Values estimated by a neural network for materials that may not exist (not simulated directly).

When amorphous Ga55La45 oxide is calculated with an ML model of a learned potential, the ρ is 5.20 g/cc.

When non-crystalline La-Si-Ti-O-N (cation ratio La:Si:Ti = 80:16:4, N/(N+O) = 0.34) is calculated with an ML model of a learned potential, the ρ is 5.65 g/cc.

We ran an ML model of a learned potential on non-crystalline Si-Sc-Al-O-N (cation ratio Si:Sc:Al = 50:39:11, N/(N+O) = 0.17) and found that its ρ is 3.01 g/cc.

When non-crystalline MgSiAlO$_{x}$ (Mg:Si:Al = 71:20:9) is calculated with an ML model of a learned potential, the ρ is 2.85 g/cc.

We ran an ML model of a learned potential on non-crystalline Ge–As–S (6 at.% Ge, 20 at.% As and 74 at.% S) and found that its ρ is 2.53 g/cc.

When non-crystalline LaSiTaO$_{x}$ (La:Si:Ta = 43:32:25) is calculated with an ML model of a learned potential, the ρ is 5.62 g/cc.

We ran an ML model of a learned potential on non-crystalline SiTaYTiO$_{x}$ (Si:Ta:Y:Ti = 44:28:22:6) and found that its ρ is 4.48 g/cc.

We ran an ML model of a learned potential on amorphous Sr47Al29Si19Y5 oxide and found that its ρ is 3.73 g/cc.